Surrogate-model predictions

Formula & Space group & Case & Theory & Remark & Result \\
\hline
orthorhombic yttrium(III) fluoride & Pnma & interstitial zirconium diffusion, charge state +2 & ML-predicted DFT-r2SCAN & - & migration barrier 1.67 eV \\
zincblende Si0.5Ge0.5 & - & Hf(Si)-Cu(i), an ordered alloy & ML-predicted DFT-HSE06 & - & association energy (neutral pair from neutral constituents, positive if bound) 0.31 eV \\
h-boron nitride & - & Ga(B)-Hf(B) & estimated DFT-HSE06 & - & association energy (neutral pair from neutral constituents, positive if bound) 0.62 eV \\
3C-carborundum & F-43m & interstitial manganese diffusion, charge state 0 & ML-estimated DFT-r2SCAN & - & migration barrier 2.58 eV \\
wurtzite gallium mononitride & P6_3mc & Fe(Ga)-Te(N) & estimated DFT-HSE06 & shallow levels aren't counted & double donor level (+/2+) above E_v 0.73 eV \\
corundum (aluminum(III) oxide) & - & Mn(Al)-Cr(i) & surrogate DFT-HSE06 & - & association energy (Mn(Al)^{0} + Cr(i)^{2+} ⇌ (Mn(Al)-Cr(i))^{2+}, positive if bound) 0.9 eV \\
zincblende zinc telluride & - & C(Zn)-V(Te) & ML-DFT-HSE06 & shallow levels aren't counted & transition level (0/2+) above E_v 0.95 eV \\
sphalerite zinc monoselenide & - & Sr(Zn)-Be(i) & ML-DFT-HSE06 & - & association energy (E_F at the CBM, positive if bound) 0.18 eV \\
bixbyite diindium trioxide & - & W(In)-K(i) & ML-estimated DFT-HSE06 & - & association energy (W(In)^{3+} + K(i)^{+} + 2 e⁻ ⇌ (W(In)-K(i))^{2+}, positive if bound) -0.58 eV \\
monoclinic gallium sesquioxide & - & As(O)-Ca(Ga) & ML-DFT-HSE06 & - & association energy (As(O)^{+} + Ca(Ga)^{-} ⇌ (As(O)-Ca(Ga))^{0}, positive if bound) 0.43 eV \\
quartz (silicon(IV) oxide) & P3_221 & Zn(Si)-Cu(i) & ML-predicted DFT-HSE06 & shallow levels aren't counted & transition level (3−/−) above E_v 7.46 eV \\
rocksalt magnesium monoxide & Fm-3m & interstitial arsenic diffusion, charge state +5 & ML-DFT-r2SCAN & - & migration barrier 3.2 eV \\
bulk 2H-tungsten(IV) sulfide & P6_3/mmc & interstitial chromium diffusion, charge state 0 & surrogate DFT-r2SCAN & - & migration barrier 0.95 eV \\
wurtzite BeO & P63mc & Mg on Be's site next to interstitial N & estimated DFT-HSE06 & - & association energy (neutral pair from neutral constituents, positive if bound) 0.45 eV \\
C & Fd-3m & P on C's site next to interstitial Fe & surrogate DFT-HSE06 & - & association energy (P(C)^{+} + Fe(i)^{0} ⇌ (P(C)-Fe(i))^{+}, positive if bound) 0.28 eV \\
zincblende gallium(III) antimonide & F-43m & interstitial yttrium diffusion, charge state +3 & surrogate DFT-r2SCAN & - & migration barrier 1.39 eV \\